| crystal | space group | case | method | remark | result |
|---|---|---|---|---|---|
| TiPt$_{3}$O$_{8}$ | #71 | - | ML-r2SCAN | - | bulk modulus B$_{0}$ 245 GPa |
| tetragonal Ag2GeS4Zn | I-4 | - | ML-r2SCAN | - | electronic contribution to the dielectric constant from r2SCAN 6.45 |
| TaH$_{7}$PtC$_{8}$I$_{2}$O$_{5}$ | #218 | - | ML-r²SCAN+rVV10 | - | estimated VBM–CBM gap 2.63 eV |
| MgPd$_{9}$In$_{2}$ | #123 | - | ML-r2SCAN | - | unscreened plasma frequency 4.62 eV |
| KBa2SiO4F | I4/mcm | - | ML-r2SCAN | - | estimated VBM–CBM gap 5.20 eV |
| La$_{2}$Au$_{4}$Zn$_{3}$In | #115 | - | ML-r2SCAN | - | unscreened plasma frequency 4.39 eV |
| SiO$_{2}$ | #154 | nitrogen incorporated on the oxygen sublattice (N$_\text{O}$) | ML-r2SCAN | further charges may be stable | (0/1-) defect level above the top of the valence band 3.68 eV |
| ZrH/Ge(110) interface | - | - | ML-r²SCAN with HSE06 band edges | this method failed a lab check | electron injection barrier 0.55 eV |
| interface of GaSb with ZnS, pseudomorphic on Zn$_{0.5}$Cd$_{0.3125}$Mg$_{0.1875}$Te(001) | - | - | ML-HSE06 with spin–orbit coupling | this method failed a lab check | valence band offset (GaSb relative to ZnS) 1.38 eV |
| tetragonal ClFe2O4Tb(001) surface | P4/mmm | from the bulk band edges | ML-HSE06 | 4f levels left out | VBM depth below vacuum 8.05 eV |
| Hf-Bi-Si amorphous alloy (34 at.% Bi and 26 at.% Si, balance Hf) | - | - | ML-r2SCAN | a learned potential made the glass | total dielectric constant (electronic + ionic) 20.9 |
| Sr$_{6}$Si$_{3}$Te$_{8}$S$_{4}$ | #161 | - | ML-r²SCAN+rVV10, without spin-orbit coupling, over all directions | - | average electron effective mass 0.81 m_e |
| Ca$_{2}$ScN | #129 | - | ML-r²SCAN+rVV10 | - | unscreened plasma frequency 3.09 eV |
| Sr$_{2}$Mg$_{6}$Sn$_{3}$ (11$\bar{2}$1) surface | #189 | - | ML-PBEsol | - | WF 3.62 eV |
| a-As-Te-Sb (33 at.% Te and 9 at.% Sb, balance As) | - | - | ML-r²SCAN with HSE06's shift | a learned potential made the glass; this method failed a lab check | estimated Tauc gap 0.60 eV |
| KNa$_{2}$ErI$_{6}$ (201) surface | #5 | - | ML-r²SCAN+rVV10 | - | surface energy per unit area 0.20 J m-2 |
| Al$_{3}$Co/a-ZrO$_{2}$ gate stack | - | - | ML-r2SCAN | a learned potential made the glass | unrelaxed work of separation 1.88 J m-2 |
| Si9Bi4Se11S13 | P-1 | Se on Si's site, in the growth that favours it most | ML-r²SCAN+rVV10 with HSE06 band edges | further charges may be stable | E$_{form}$ (E$_{F}$ at midgap) 1.68 eV |
| Al-Hf-Cr amorphous alloy (23 at.% Hf and 5 at.% Cr, balance Al) | - | - | ML-r2SCAN | a learned potential made the glass | material density 6.36 g cm⁻³ |
| Dy4CoCd | F-43m | - | ML-r2SCAN | 4f levels left out | estimated VBM–CBM gap 0.00 eV |
| Zr$_{2}$Si/Ga$_{2}$AsSb(001) interface | - | - | ML-r²SCAN with HSE06 band edges | this method failed a lab check | electron injection barrier 0.09 eV |
| cubic ThSe(100)/tetragonal AgGaS$_{2}$(101) interface | - | - | ML-r²SCAN+rVV10 with HSE06 band edges | this method failed a lab check | electron injection barrier 0.49 eV |
| CoGa$_{3}$ (211) surface | #221 | - | ML-r²SCAN+rVV10 | - | WF 4.45 eV |
| Sn(SeO$_{4}$)$_{2}$ | #146 | - | ML-r2SCAN | - | m$_{h}$* 12.7 m_e |
| amorphous Sc76W16Si8 oxide | - | - | ML-r²SCAN+rVV10 | a learned potential made the glass | Young's modulus 109 GPa |
| Ge5Ag6Ga | Immm | - | ML-r2SCAN | - | bulk modulus B$_{0}$ 80 GPa |
| interface of In$_{0.3125}$Al$_{0.3125}$Ga$_{0.375}$P with InAs$_{0.125}$P$_{0.5}$Sb$_{0.375}$, pseudomorphic on InAs(001) | - | - | ML-HSE06 with spin–orbit coupling | this method failed a lab check | valence band offset (In$_{0.3125}$Al$_{0.3125}$Ga$_{0.375}$P relative to InAs$_{0.125}$P$_{0.5}$Sb$_{0.375}$) -0.35 eV |
| RhIr$_{5}$Ga$_{6}$ (010) surface | #65 | - | ML-r2SCAN | - | WF 4.92 eV |
| Pt$_{5}$Ga$_{3}$/Si(100) interface, with interfacial F | - | - | ML-r2SCAN | - | interfacial energy γ -0.79 J m-2 |
| amorphous Zr60La40 oxide | - | - | ML-r²SCAN with HSE06's shift | a learned potential made the glass; this method failed a lab check | estimated Tauc gap 5.21 eV |
| LiUS2(PS4) | P-1 | - | ML-r2SCAN | - | electronic contribution to the dielectric constant from r2SCAN 5.02 |
| SrSnS2 | P2/c | - | ML-HSE06 | - | clamped-ion dielectric permittivity ε(∞) 7.70 |